Estimates, from a fitted model

# ML-estimated bandgap [eV]; ML-estimated θ_D [kelvin]; ML-estimated formation enthalpy per atom [eV/atom]
Hg1 K1 Nd1 Se3 is 2.3, 167, -1.37
AlGa3P4 is 2.3, 454, -0.59
BaSrAs2Se5 is 1.6, 195, -1.11
ordered InBr1.5Cl1.5 is 4.2, 144, -1.24
GaSb0.32As0.68 is 0.9, 313, -0.34
Hg1 Rb1 Se3 Y1 is 2.4, 167, -1.39
CeEu2Nb2O10 is 3.7, 411, -3.38
Al0.43Ga0.57As is 2.0, 353, -0.51